compound  symmetry  case  method  site-exchange energy for two neighboring atoms [eV]
B₂SiO₅  No. 14  pair of B_Si and Si_B antisite defects, charge: 0  ML-DFT (r2SCAN)  1.28
Li₉Y₆Ga₅Ag₅  No. 11  pair of Ag_Ga and Ga_Ag antisite defects, charge: 0  ML-DFT (r2SCAN)  0.03
ScZnPO  R-3m  Sc and Zn on each other's sites, charge: 0  ML-DFT (r2SCAN)  2.96
LuScZn₅Ga₅Si₁₂  No. 8  pair of Ga_Sc and Sc_Ga antisite defects, charge: 0  ML-DFT (r2SCAN)  1.15
Ti₄Mn₃Al₃Pt₉  No. 191  pair of Al_Ti and Ti_Al antisite defects, charge: 0  ML-DFT (r2SCAN)  0.44
La₁₂InGe₅  No. 71  pair of La_In and In_La antisite defects, charge: 0  ML-DFT (r2SCAN)  1.32
Pd2In  Pnma  In and Pd on each other's sites, charge: 0  ML-DFT (r2SCAN)  1.35
BiSb3Te6  R-3m  Sb and Bi on each other's sites, charge: 0  ML-r²SCAN+rVV10  0.01
Ba₂ZrPtO₆  No. 87  pair of Pt_Zr and Zr_Pt antisite defects, charge: 0  ML-DFT (r2SCAN)  0.92
C₃₅H₄  No. 141  pair of C_H and H_C antisite defects, charge: 0  ML-DFT (r2SCAN)  1.45
lutetium oxyselenide  No. 164  pair of Lu_Se and Se_Lu antisite defects, charge: 0  ML-DFT (r2SCAN)  11.19
CaY₃Pt₂  No. 26  pair of Pt_Y and Y_Pt antisite defects, charge: 0  ML-DFT (r2SCAN)  3.31